A fitted model's guesses for real and hypothetical materials.

- Na4PoO4 (Cmcm): ML-r2SCAN meta-GGA r²SCAN bandgap excluding SOC 2.38 eV
- Pt₂HgSiSe₄ (Pmn2₁): ML-r2SCAN meta-GGA energy difference between the first and second conduction bands 0.25 eV
- Y₄LiPS₂ (P2/m): ML-r²SCAN+rVV10 percentage of solar radiation absorbed by an opaque slab 53.6 %
- CaSmNiTaO6 (P1): ML-r²SCAN+U (remark: 4f moments left out) μ_0M 0.001 T